Rough figures, taken from calculations and perturbed at random

approximate HSE06 predicts that Ga on Si's site next to Si on C's site in 4H-SiC (P63mc) (remark: Ga_Si–Si_C(+5) can rearrange into a lower defect; Ga_Si–Si_C(+5) may not be converged; Ga_Si–Si_C can rearrange into a lower defect) has a binding energy of the complex (energy released on pairing) for (Ga_{Si}–Si_{C})[5+] formed from Ga_{Si}[0] + Si_{C}[+] + 4 h⁺ of 1.24 eV.
approximate HSE06 gives the Ge_{Si}–B_{Si} complex in β-Si3N4 (P6_3/m) a charge-state transition level (0/-) referenced to the VBM of 1.08 eV.
approximate HSE06 gives the V_{O}–N_{O} complex in monoclinic Ga2O3 a binding energy of the complex (energy released on pairing) for (N_{O}–V_{O})[2+] formed from N_{O}[0] + V_{O}[2+] of 0.17 eV.
approximate HSE06 predicts that a vacancy of O next to a vacancy of O in monoclinic HfO2 (P21/c) has a charge-state transition level (2-/3-) referenced to the VBM of 5.58 eV.
approximate HSE06 gives the H_{i}–Al_{Mg} complex in MgO (Fm-3m) a binding energy of the complex (energy released on pairing) for (Al_{Mg}–H_{i})[2+] formed from Al_{Mg}[+] + H_{i}[+] of -0.24 eV.
approximate HSE06 predicts that the Sr_{Zr}–Ca_{Zr} complex in m-ZrO2 (remark: the host may rearrange around Ca_Zr–Sr_Zr(0); the host may rearrange around Ca_Zr(0); the host may rearrange around Sr_Zr(0)) has a binding energy of the complex (energy released on pairing) for (Ca_{Zr}–Sr_{Zr})[0] formed from Ca_{Zr}[0] + Sr_{Zr}[0] of 1.39 eV.
approximate r²SCAN predicts that H_{i} migration in fcc Ir has a migration barrier in all three dimensions of 0.18 eV.
approximate HSE06 gives the Y_{La}–Al_{La} complex in hexagonal La2O3 (P-3m1) a binding energy of the complex (energy released on pairing) for (Al_{La}–Y_{La})[0] formed from Al_{La}[0] + Y_{La}[0] of 0.08 eV.
approximate HSE06 predicts that the Be_{Al}–Be_{Al} complex in wurtzite AlN (P6_3mc) (remark: the host may rearrange around Be_Al–Be_Al(+1)) has a binding energy of the complex (energy released on pairing) for (Be_{Al}–Be_{Al})[+] formed from Be_{Al}[0] + Be_{Al}[0] + h⁺ of 1.18 eV.
approximate HSE06 predicts that the V_{O}–Mg_{Hf} complex in ordered Hf0.5Zr0.5O2 (Pc) (ordered alloy) has a binding energy of the complex (energy released on pairing) for (Mg_{Hf}–V_{O})[2-] formed from Mg_{Hf}[2-] + V_{O}[0] of 0.02 eV.
approximate HSE06 predicts that the P_{N}–F_{N} complex in wurtzite GaN (P6_3mc) has a binding energy of the complex (energy released on pairing) for (F_{N}–P_{N})[0] formed from F_{N}[0] + P_{N}[0] of 0.99 eV.
approximate HSE06 predicts that the F_{i}–V_{Ge} complex in zincblende Si0.5Ge0.5 (ordered alloy) (remark: v_Ge–F_i(0) can rearrange into a lower defect; v_Ge–F_i can rearrange into a lower defect; v_Ge(0) can rearrange into a lower defect; F_i can rearrange into a lower defect) has a binding energy of the complex (energy released on pairing) for neutral pair from neutral constituents of 2.51 eV.
approximate HSE06 gives C on As's site next to N on As's site in zinc-blende GaAs (F-43m) a binding energy of the complex (energy released on pairing) for neutral pair from neutral constituents of 0.08 eV.
approximate r²SCAN gives Zr_{i} migration in ordered crystalline InGaZnO4 (4+ charge state) (remark: In r2SCAN a form with the displaced host atom further from the guest, or the host further rearranged, lies up to 0.9 eV below the lowest compact form) a migration barrier height along [0 1 0] of 1.33 eV.
approximate HSE06 predicts that the Sn_{Ge}–Si_{Ge} complex in diamond-cubic Ge has a binding energy of the complex (energy released on pairing) for neutral pair from neutral constituents of 0.15 eV.
approximate HSE06 gives O on N's site next to interstitial H in h-BN (P63/mmc) a binding energy of the complex (energy released on pairing) for (O_{N}–H_{i})[+] formed from O_{N}[+] + H_{i}[0] of 0.51 eV.